Neural-network predictions for materials that may not exist (not first-principles results)

Ba2TiO4 (Pnma), (100) surface, from the bulk band edges by ML-r²SCAN => VBM depth below vacuum 4.8 eV
V3Pt on CdTe(110) by ML-r2SCAN with HSE06 band edges (remark: this method failed a lab check) => Ec − EF at the interface 0.0 eV
Ni2Si on 4H-SiC(0001) by ML-r²SCAN => interface energy E_int 1.9 J/m²
a-S25Te64Ti11 by ML-r2SCAN+rVV10 (remark: a learned potential made the glass) => ρ 4.9 g cm⁻³
monoclinic Sb3TeAtS2I2 (C2/c, #15) by ML-HSE => predicted band gap Eg 1.6 eV
I4/mmm SnF4 (001)/Pnma ScAlO3 (110) interface by ML-r2SCAN+rVV10 (remark: this method failed a lab check) => work of separation 1.1 J/m²
Na3Sr2TaS6 (C2/m), neutral S vacancy, S-rich by ML-r²SCAN => formation enthalpy 4.0 eV
cubic SiC2 (Pa-3, #205), (100) surface plane, from the bulk band edges by ML-r²SCAN => VBM depth below vacuum 5.2 eV
tetragonal Zn4Cu3Hg2Rh (I4/mmm, #139), (001) surface plane by ML-r2SCAN+rVV10 => surface energy γ 0.6 J/m²
Pd2ZnAl (Cmmm) by ML-r²SCAN => formation energy -0.7 eV/atom
P21/c TaON (111) covered by R3m BaTiO3 (11-20) by ML-r2SCAN+rVV10 with HSE06 band edges => valence-band edge of BaTiO3 above that of TaON -1.5 eV
orthorhombic Ho3In5 (Cmcm, #63) by ML-r2SCAN+rVV10 => shear modulus of elasticity 30 GPa
Na2HfSe3 (P21/m), neutral Se vacancy, Se-rich by ML-r2SCAN+rVV10 => formation enthalpy 4.1 eV
interface of β-(Al0.625Ga0.375)2O3 with β-(Y0.375Ga0.625)2O3 grown on β-Ga2O3(010) by an ML model of a dielectric-dependent hybrid + SOC (remark: this method failed a lab check) => conduction-band edge of β-Y0.75Ga1.25O3 above that of β-Al1.25Ga0.75O3 -0.5 eV
rhombohedral Zn2In3Ir (R-3m, #166), neutral missing Zn atom, zinc-rich environment by ML-r²SCAN => formation enthalpy 0.5 eV
trigonal SrCa2Ga3CoNi3 (P3m1, #156) by ML-r²SCAN => bulk modulus B0 57 GPa
HfPd3 (P4/m) by ML-r²SCAN => formation energy -0.9 eV/atom
a-W0.82Si0.11In0.07O2.785 by ML-r2SCAN+rVV10 (remark: a learned potential made the glass) => ρ 5.1 g cm⁻³
rhombohedral Ti11W2N9 (R-3c, #167), (01-12) surface plane by ML-RPBE => E_ads of HCOO (RPBE) -2.9 eV
orthorhombic UNi9Pt2 (Cmc21, #36), (010) surface plane by ML-r²SCAN => surface energy γ 2.0 J/m²
C2/c Ta2O5(111) on R-3c Al2O3(01-12), fit 4 by ML-r2SCAN+rVV10 (remark: this method failed a lab check) => work of separation 1.6 J/m²
Tl3VO4 (P63), (10-10) surface by ML-r²SCAN => VBM depth below vacuum 5.6 eV
trigonal Cs2CeF6 (P-3m1, #164) by ML-r2SCAN+rVV10 => hole effective mass 13 mₑ
amorphous Ti0.7La0.3O1.85 on monolayer MoSe2 by ML-r2SCAN with hybrid band edges (remark: a learned potential made the glass; this method failed a lab check) => ΔEc (Ti0.7La0.3O1.85 minus MoSe2) 1.2 eV